At the ML-r2SCAN+rVV10 level, amorphous Sb26As25Te35Se14 (remark: a learned potential made the glass) shows a density ρ of 5.51 g/cm3.
At the ML-hybrid DFT (HSE06) level, H in an interstitial position in In6S12Se in R-3 (remark: further charges may be stable) shows a trap level E_t − E_v (0/+) of 1.21 eV.
At the ML-r2SCAN+rVV10 level, CdOTl in C2/m shows a compression modulus of 32.8 GPa.
At the ML-DFT (r2SCAN) level, C2InNaO6 in R-3 shows an E_form of -1.74 eV per atom.